1. CaNi2Os10 (space group No. 69): ML-r2SCAN lowest plasma frequency 2.67 eV
2. La4Pt3Ag (space group No. 164): ML-r2SCAN lowest plasma frequency 2.93 eV
3. ZrZn2Si2 (space group No. 139): ML-r2SCAN lowest plasma frequency 3.68 eV
4. K5Sr3Ni6Bi16 (space group No. 115): ML-r²SCAN+rVV10 lowest plasma frequency 0.91 eV
5. YbIrSn (space group P-62m): ML-r2SCAN lowest plasma frequency 2.13 eV
6. Pt3Cu2B (space group No. 63): ML-r2SCAN lowest plasma frequency 4.63 eV
7. LaPd2BSi (space group No. 129): ML-r2SCAN lowest plasma frequency 2.98 eV
8. GaCrSnO6 (space group No. 102): ML-r²SCAN+U lowest plasma frequency 0.27 eV
9. CuAlNi (space group P63/mmc): ML-r2SCAN lowest plasma frequency 6.05 eV
10. Al2In (space group No. 12): ML-r2SCAN lowest plasma frequency 8.36 eV
11. Li2Ti18Zn8Pd16Rh3 (space group No. 162): ML-r2SCAN lowest plasma frequency 1.65 eV
12. AgPdS4 (space group No. 10): ML-r2SCAN lowest plasma frequency 1.96 eV
13. LaRhGa (space group Cmcm): ML-r2SCAN lowest plasma frequency 2.97 eV
14. Ti6NiRu5 (space group Immm): ML-r2SCAN lowest plasma frequency 2.68 eV
15. SrMn3Be4CoPt2 (space group No. 136): ML-r2SCAN lowest plasma frequency 1.79 eV
16. Y6BSe5 (space group No. 12): ML-r2SCAN lowest plasma frequency 3.62 eV